About these data: all values are estimated by a machine-learned model of the named method and are neither calculated nor measured. Some random noise has been added.

The value we adopt for the surrogate r²SCAN solute segregation energy (energy with the dopant at its preferred interface site less that with it in the semiconductor) of the N-on-Si substitution placed at the amorphous Al₀.₆Si₀.₄O₁.₇-on-Si (100) interface (remark: an idealized interface; a learned potential made the glass) is -1.40 eV.
The short answer is that the surrogate HSE06 complex binding energy (> 0 is attractive) for neutral pair from neutral constituents for a defect pair of substitutional Pt and substitutional Te in α-germanium is about 1.9 eV.
In this work, the interface segregation energy (lowest-energy interface site minus semiconductor bulk site) for substitutional Al at the interface between Pt₂Ge (Fe2P type) and Ge (111) (remark: an idealized interface) at the surrogate r²SCAN level is -1.2 eV.
For the E_b for neutral defects (positive = bound) of Be on Ge's site next to Mn on Ge's site in diamond-cubic Ge (Fd-3m), surrogate HSE06 yields 0.3 eV.
What does surrogate r²SCAN give for the segregation energy of La₅Si₃ on Si (100) with In at a site normally held by Si at the interface (remark: an idealized interface)? -1.2 eV.
In the surrogate HSE06 description of a defect pair of a Li-for-Zn substitution and a Mn-for-Zn substitution in ZnTe (zinc telluride) (#216), the binding energy (positive = bound) for neutral defects is about 2.44 eV.
For a nitrogen–germanium defect pair (Nᵢ–Ge_{Zn}) in GaInO₄Zn (#10, ordered alloy structure), the complex binding energy (neutral pair from neutral constituents, isolated defects minus complex) at the surrogate HSE06 level of theory is 2.5 eV.
The short answer is that the surrogate HSE06 incremental binding energy (separate cluster and interstitial minus the combined complex, all neutral) for the W_i defect added to a vacancy decorated with four S on adjacent substitutional sites in diamond-cubic germanium (Fd-3m) is 2.3 eV.
In surrogate r²SCAN, the interface segregation energy (lowest-energy interface site minus semiconductor bulk site) associated with Nb at an interstitial site sitting between the Ni₃Sn₄ film and the Si (111) surface (remark: an idealized interface) is -1.7 eV.
For reference, the surrogate r²SCAN segregation energy (final minus initial energy as the dopant leaves the semiconductor interior for the best interface site) for the S-on-Si substitution at the junction of YH₂ and Si (100) (remark: an idealized interface) is -3.3 eV.
In surrogate HSE06, the E<sub>b</sub> (energy released on pairing) for neutral pair from neutral constituents associated with Ga<sub>Ge</sub>–Al<sub>i</sub> in diamond-cubic Ge (#227) is about 1.29 eV.
Based on surrogate r²SCAN, the relaxed separation energy per unit area for Mg (0001)/B-terminated VB₂ (0001) with 2.0e14 atoms/cm² of H between film and substrate (remark: not checked against measurements) is estimated at about 2.6 J m⁻².
Result for the F–Li complex (F_C–Li_i) in 3C-SiC, surrogate HSE06 level, pair binding energy for neutral defects (> 0 is attractive): 1.2 eV.
The surrogate r²SCAN result for the interfacial work of separation (both surfaces relaxed, impurity retained by the one that binds it more strongly) of Mo (110) in contact with TaN-terminated Ta₂N (101̄1) across an interface containing 11.3 H atoms per square nanometre (remark: not checked against measurements) is about 1.94 J m⁻².
For an extra C atom between lattice sites trapped by a vacancy whose nearest neighbours include one Sn in Si-I, surrogate HSE06 gives the interstitial detachment energy (cost of moving the added interstitial far from the cluster, all species neutral) as 5.2 eV.
